| crystal | symmetry | method | remark | highest-frequency Γ mode without LO–TO splitting [cm⁻¹] |
|---|---|---|---|---|
| Ba2Sb6O15(SeO3)2 | C2/m | ML-r²SCAN | without LO-TO splitting | 893 |